Estimated by a model fitted to DFT

| Compound | Method | Remark | Work of separation [J m⁻²] |
|---|---|---|---|
| cubic TiC(100)/hexagonal YB₂(101̄1) stack | estimated r2SCAN+rVV10 | - | 2.76 |
| hexagonal SrAg₅(0001)/rhombohedral NaBiO₃(0001) stack | estimated r2SCAN+rVV10 | this method failed a lab check: work of separation | 2.48 |
| cubic LaN(100)/cubic ScNiBi(110) stack | estimated r2SCAN+rVV10 | - | 1.21 |
| cubic InTe(111)/cubic Co₂FeSi(110) stack | estimated r2SCAN+rVV10 | - | 1.58 |
| hexagonal Pt₂Ge(101̄1)/hexagonal La(0001) stack | estimated r2SCAN+rVV10 | - | 3.92 |
| P6/mmm YB2(10-10) on Fm-3m TbTe(100) | estimated r2SCAN+rVV10 | - | 1.89 |
| orthorhombic LaYO₃(001)/tetragonal Ba₂SnO₄(001) stack | estimated r2SCAN+rVV10 | - | 0.78 |
| cubic YSb(100)/tetragonal Ta₄N₅(001) stack | estimated r2SCAN+rVV10 | - | 1.2 |
| rhombohedral Ti₂O₃(112̄0)/tetragonal CrO₂(100) stack | estimated r2SCAN+rVV10 | - | 3.87 |
| P63/mmc CuS(0001) on Fm-3m PbTe(110) | estimated r2SCAN+rVV10 | this method failed a lab check: work of separation | 0.8 |
| cubic YH₂(110)/orthorhombic Gd₃GaO₆(110) stack | estimated r2SCAN+rVV10 | this method failed a lab check: work of separation | 1.71 |
| orthorhombic Cu₂SnTe₃(010)/orthorhombic ZrSi₂(001) stack | estimated r2SCAN+rVV10 | - | 1.1 |